{"compound": "Ca3NiAs2O9", "space_group": "P63/mmc", "method": "ML-r2SCAN+U shifted to the HSE06 gap", "Abbe number": 45}